Machine-learning estimates, not calculations

a ThNi₂(101̄0)/Si(100) stack was studied in ML-r2SCAN+rVV10 (remark: this method failed a lab check: work of separation), where its W_sep equals 4.5 J/m².
Within ML-r2SCAN+rVV10, a tetragonal BaTiO₃(210)/rhombohedral GeTe(112̄0) stack is found to have a W_sep of 0.79 J/m².